Cu<sub>3</sub>PTe<sub>4</sub> features an ML-estimated transverse velocity of 2.01 km/sec.
La0.05Pr0.95Sc0.95Sb — ML-estimated shear wave velocity: 2.52 km·s⁻¹
We note that MgSb has an ML-estimated transverse sound velocity of 2476 m/s.